Q: What does ML-r²SCAN give for Y2Zr2Ga9Ni15Pt3 (No. 6) (remark: probably metallic, and in good metals electrons carry most of the heat)?
A: The minimum lattice thermal conductivity is 0.98 W/(m K).

Q: What does ML-r²SCAN give for Th16Ni7Ru (No. 25)?
A: The absorption of a small sphere in water (700 to 1350 nm) is 3.00 μm²/μm³.